Approximate values from a learned model:

We ran ML-DFT (r2SCAN) on MgZnSi(210) (space group Pnma, #62) and found that its work function Φ is 4.15 eV.

We ran ML-DFT (r2SCAN) on KRb2NaSe2O6 (space group P-3m1, #164) and found that its clamped-ion dielectric permittivity ε(∞) is 2.60.

We ran ML-r²SCAN+rVV10 on Al(111) (Fm-3m) covered by InGaN2(110) (Pmc2_1) [wurtzite (10-10)] (remark: this method failed a lab check) and found that its separation work is 2.29 J/m².

We ran ML-DFT (r2SCAN) on Ti and H on each other's sites in MgTiCH (space group P21/m) (charge: 0) and found that its site-exchange energy for two neighboring atoms is 4.43 eV.

We ran ML-r²SCAN0 on GdTaO4 (gadolinium tantalate) (space group C2/m, #12) and found that its clamped-ion dielectric permittivity ε(∞) is 3.56.

When HfO2 with a crystalline Mo3NbC4 metal gate is calculated with ML-DFT (r2SCAN) (remark: a learned potential made the glass), the ideal work of separation with unrelaxed surfaces is 1.34 J/m².

We ran an ML model of a learned potential on melt-quenched amorphous Al0.49La0.48Ti0.03O0.99N0.35 and found that its ρ_mass is 4.86 g cm⁻³.

When Au(111) on WSi2(101) (molybdenum disilicide structure) is calculated with ML-r²SCAN+rVV10 (remark: this method failed a lab check), the ideal work of separation (W_sep) is 2.65 J/m².

We ran ML-DFT (r2SCAN) on LaMnNiC2 (space group I-4m2, #119) and found that its electron-phonon resistivity at 300 K is 37.5 μΩ-cm.

When BiMg2O2(PO4) (space group Pnma, #62) (at 300 K) is calculated with ML-DFT (r2SCAN), the phonon thermal conductivity of the isotopically pure crystal is 3.5 W m⁻¹ K⁻¹.

We ran ML-r²SCAN+U and HSE06 on Sr3Al2TeO9 (space group P6_3mc, #186) and found that its clamped-ion dielectric permittivity ε(∞) is 3.32.

We ran ML-r²SCAN with HSE06 band edges on Mg-site Al in CaMg2N2 (calcium magnesium nitride) (space group P-3m1, #164) (remark: further charges may be stable) and found that its transition level ε(+/0) measured from the VBM is 3.26 eV.

When W(110) (Im-3m)/SrH2(100) (Pnma) is calculated with ML-r²SCAN+rVV10 with HSE06 band edges (remark: this method failed a lab check), the Schottky barrier to the conduction band is 1.16 eV.

We ran ML-r²SCAN+rVV10 on Rb2TlTaC4 (space group Fddd, #70) and found that its E_form is -0.03 eV/atom.

When an As-on-I antisite defect in EuAsO2I (space group P2_1/m, #11) is calculated with ML-DD-RSH-CAM (remark: further charges may be stable), the transition level ε(+/0) measured from the VBM is 1.36 eV.

When the In0.375Ga0.625P0.25Sb0.75/InAs0.625P0.1875Sb0.1875 heterojunction (substrate: InP(001)) is calculated with ML-HSE06+SOC (remark: this method failed a lab check), the conduction band lineup (InAs0.625P0.1875Sb0.1875 measured from In0.375Ga0.625P0.25Sb0.75) is -0.63 eV.